Estimated by a model fitted to DFT

Crystal, Space group, Case, Functional, Remark, Result
wurtzite BeO, -, complex of Hf at a Be site and Sc substituting for Be, surrogate HSE06, shallow levels aren't counted, E(-2/-3) − E_VBM 9.26 eV
monoclinic HfO2, -, rhenium replacing a hafnium atom paired with silicon in place of one hafnium atom, ML-HSE06, shallow levels aren't counted, energy of the +1/0 transition above the valence band top 3.86 eV
4H-SiC, P63mc, nearest-neighbor pair of a Mn atom occupying a C site and Ag at a Si site, ML-estimated HSE06, shallow levels aren't counted, -2/-3 charge-state transition energy above the VBM 3.13 eV
monoclinic ZrO2, -, Nb on Zr's site next to Nb on Zr's site, surrogate HSE06, shallow levels aren't counted, energy of the 0/-1 transition above the valence band top 4.4 eV
α-Al2O3, -, Cd on the Al site paired with substitutional Na on the Al sublattice, ML-predicted HSE06, shallow levels aren't counted, transition level above valence band (0/-1) 1.22 eV
silicon, -, N on Si's site next to Sc on Si's site, surrogate HSE06, shallow levels aren't counted, "0/-1 level, VBM-referenced 1.03 eV"
rhombohedral perovskite LaAlO3, -, single Ta atom replacing Al as a nearest neighbour of a single C interstitial, ML-HSE06, shallow levels aren't counted, transition level above valence band (0/-1) 4.87 eV
beta-Si3N4, P63/m, nearest-neighbour pair of one Br atom in place of a host N atom and Mg at a site normally held by Si, ML-HSE06, shallow levels aren't counted, location of ε(+2/+1) above the valence band edge 0.15 eV
rock-salt MgO, -, Lu on Mg's site next to interstitial K, ML-estimated HSE06, shallow levels aren't counted, energy of the +2/+1 transition above the valence band top 5.91 eV
wurtzite GaN, P63mc, Mo_Ga-Sn_Ga complex, ML-HSE06, shallow levels aren't counted, ε(+3/+2) above the valence band maximum 1.05 eV
α-quartz SiO2, -, nearest-neighbor pair of barium substituting for silicon and arsenic in place of one silicon atom, surrogate HSE06, shallow levels aren't counted, E(+2/+1) − E_VBM 0.56 eV
zinc-blende GaAs, -, Mn replacing a Ga atom next to a Cu_i interstitial, ML-HSE06, shallow levels aren't counted, energy of the +1/0 transition above the valence band top 0.12 eV
2H-AlN, -, "tin on the aluminum site next to an extra, interstitial cobalt atom", ML-HSE06, shallow levels aren't counted, transition level above valence band (+3/+2) 0.91 eV
"Hf0.5Zr0.5O2 in hafnia's polar orthorhombic form, with Hf and Zr in alternate (001) planes", -, Ta substituting for Zr in the first coordination shell of a single In atom replacing Hf, surrogate HSE06, shallow levels aren't counted, thermodynamic +1/0 level above the valence band 0.49 eV
zinc-blende BN, -, substitutional silicon on the boron sublattice beside hafnium replacing a boron atom, ML-estimated HSE06, shallow levels aren't counted, ε(+2/+1) above the valence band maximum 3.98 eV
hexagonal La2O3, -, complex of a lithium interstitial and an oxygen atom at an interstitial site, ML-predicted HSE06, shallow levels aren't counted, +2/+1 level relative to the VBM 0.42 eV
β-Ga2O3, -, Be occupying one Ga site next to substitutional Mo on the Ga site, estimated HSE06, shallow levels aren't counted, ε(+1/0) above the valence band maximum 2.48 eV
InGaZnO4, P2/m, "complex of calcium replacing a zinc atom and interstitial indium, an ordered alloy", estimated HSE06, shallow levels aren't counted, thermodynamic +3/+1 level above the valence band 2.54 eV
tetragonal SrTiO3, I4/mcm, Mn on Ti's site next to S on O's site, estimated HSE06, shallow levels aren't counted, transition level above valence band (+7/+6) 0.62 eV